Surrogate-model predictions

compound	theory	remark	separation work [J m⁻²]
P-3m1 Co2AlSi2(01-11) on Fm-3m PbSe(100)	ML-r2SCAN+rVV10	this method failed a lab check: work of separation	0.94
Pnnm CuSe2(010) on C2/c Cu6Sn5(001)	ML-r2SCAN+rVV10	-	1
I-43m Li3NbO4(110) on Fm-3m K2S(110)	ML-r2SCAN+rVV10	-	0.63
P63/mmc Ta2AlC(0001) on P-3m1 SnS2(0001)	ML-r2SCAN+rVV10	this method failed a lab check: work of separation	4.11